Estimates for ideal, clean interfaces

Calculations on a Pm-3m LaZn(110)/P21/m HfS3(001) junction with ML-r²SCAN+rVV10 (remark: this method failed a lab check: work of separation) yield a W_sep of 2.04 J m-2.

Calculations on a P-3m1 HfTe2(0001)/F-43m AlAs(111)A junction with ML-r²SCAN+rVV10 (remark: this method failed a lab check: work of separation) yield a W_sep of 0.55 J m-2.

With ML-r²SCAN+rVV10, we obtain for a P63/mmc Tm(10-11)/Fm-3m Co2MnSi(111) junction a W_sep of 4.16 J m-2.

With ML-r²SCAN+rVV10, we obtain for Fm-3m Rh2P(110) on R3c BiAlO3(11-20) (remark: this method failed a lab check: work of separation) a W_sep of 1.54 J m-2.

Calculations on a R-3m PdCoO2(0001)/P63/mmc BN(0001) junction with ML-r²SCAN+rVV10 (remark: this method failed a lab check: work of separation) yield a W_sep of 1.34 J m-2.

With ML-r²SCAN+rVV10, we obtain for CoAl(110) on YAlO3(001) (orthorhombic perovskite structure) (remark: this method failed a lab check: a work of adhesion's change between two substrates) a W_sep of 1.51 J m-2.

With ML-r²SCAN+rVV10, we obtain for a Fd-3m ScNi2(111)/R-3m KTbS2(0001) junction (remark: this method failed a lab check: work of separation) a W_sep of 0.44 J m-2.

With ML-r²SCAN+rVV10, we obtain for Ca(001)/MgTiO3(0001) (ilmenite structure) (remark: this method failed a lab check: a work of adhesion's change between two substrates) a W_sep of 1.63 J m-2.

Calculations on a Pnma NiGe(001)/P63/mmc Tm(10-10) junction with ML-r²SCAN+rVV10 yield a W_sep of 3.85 J m-2.

With ML-r²SCAN+rVV10, we obtain for a F-43m ZnTe(110)/P42/nmc HfO2(001) junction a W_sep of 0.27 J m-2.

With ML-r²SCAN+rVV10, we obtain for a Cmcm LaRh(010)/P6422 TaSi2(0001) junction a W_sep of 2.71 J m-2.

Calculations on a P43212 Y2Ge2O7(001)/Cmmm CdUO4(010) junction with ML-r²SCAN+rVV10 yield a W_sep of 1.01 J m-2.

Calculations on an I4/mmm ZrAl3(001)/I-42d CuInSe2(110) junction with ML-r²SCAN+rVV10 (remark: this method failed a lab check: work of separation) yield a W_sep of 1.26 J m-2.

With ML-r²SCAN+rVV10, we obtain for P21/m ZrTe3(001) on P42/ncm AuBr(001) (remark: this method failed a lab check: work of separation) a W_sep of 0.22 J m-2.

Calculations on a P-62m Pt2Ge(11-21)/F-43m DyNiSb(110) junction with ML-r²SCAN+rVV10 (remark: this method failed a lab check: work of separation) yield a W_sep of 2.43 J m-2.

With ML-r²SCAN+rVV10, we obtain for an Im-3m Na(100)/P63/mmc Tl(0001) junction a W_sep of 0.73 J m-2.

With ML-r²SCAN+rVV10, we obtain for a Fm-3m Co(100)/P21/m MoTe2(001) junction a W_sep of 1.3 J m-2.

With ML-r²SCAN+rVV10, we obtain for P-3m1 Mg3Nb6O11(10-10) on P-3m1 HfS2(0001) a W_sep of 1.07 J m-2.

With ML-r²SCAN+rVV10, we obtain for Fm-3m Co2MnSn(100) on Fm-3m CrN(100) (remark: this method failed a lab check: work of separation) a W_sep of 3.53 J m-2.

Calculations on Pbcn V2C(110) on Pnnm OsP2(010) with ML-r²SCAN+rVV10 (remark: this method failed a lab check: work of separation) yield a W_sep of 4.45 J m-2.

Calculations on an Im-3m W(110)/P4/mmm CuAu(110) junction with ML-r²SCAN+rVV10 yield a W_sep of 4.28 J m-2.

With ML-r²SCAN+rVV10, we obtain for a Fm-3m NbN(100)/Fm-3m Ir(110) junction a W_sep of 3.89 J m-2.

Calculations on a P-421m BaSe3(001)/F-43m BN(110) junction with ML-r²SCAN+rVV10 yield a W_sep of 0.31 J m-2.

Calculations on Fd-3m Lu2Sn2O7(110) on R-3m RbHoO2(10-14) with ML-r²SCAN+rVV10 yield a W_sep of 1.22 J m-2.